Output of a DFT surrogate (not calculations).

With ML-DFT-r2SCAN, we obtain for TiCr2/CdZnTe2(110) a specific interface energy γi of 0.83 J/m^2.

Calculations on MoPt2Si3/ZnTe(001) with ML-DFT-r2SCAN yield a specific interface energy γi of 0.96 J/m^2.

With ML-DFT-r2SCAN, we obtain for ScGe on 6H-SiC(0001) a specific interface energy γi of 1.74 J/m^2.

With ML-DFT-r2SCAN, we obtain for WIr on Si(001), with segregated Al a specific interface energy γi of 0.13 J/m^2.

With ML-DFT-r2SCAN, we obtain for LaRu2/ZnS(001) a specific interface energy γi of -1.87 J/m^2.

With ML-DFT-r2SCAN, we obtain for NbSi2/GaP(100) a specific interface energy γi of 1.43 J/m^2.

Calculations on LaPd5 on InAlAs2(110) with ML-DFT-r2SCAN yield a specific interface energy γi of -0.13 J/m^2.

With ML-DFT-r2SCAN, we obtain for LaGe/AlGaSb2(001) a specific interface energy γi of -0.25 J/m^2.

Calculations on Y5Ge3 on 6H-SiC(0001) with ML-DFT-r2SCAN yield a specific interface energy γi of 1.57 J/m^2.

Calculations on Ti3AlC2/BAs(001) with ML-DFT-r2SCAN yield a specific interface energy γi of -0.69 J/m^2.

With ML-DFT-r2SCAN, we obtain for Hf5Si3/N-terminated diamond(111) a specific interface energy γi of 4.37 J/m^2.

With ML-DFT-r2SCAN, we obtain for VNi3/Ga2AsP(001) a specific interface energy γi of 0.79 J/m^2.